Learned estimates of DFT results for possibly hypothetical materials (not simulated directly)

VZn4Sb4Pd7 in P4/mmm by ML-r2SCAN+rVV10 -> shear modulus 28 GPa
BaMn2OTe2 in Imm2 by ML-r2SCAN -> electronic permittivity 6.5
MgS(100) [Fm-3m]/InP(110) [F-43m] junction by ML-r2SCAN+rVV10 (remark: this method failed a lab check) -> work of separation 0.4 J/m²
Si5O(AsO4)6 in R-3 by ML-HSE06 -> estimated band gap 5.8 eV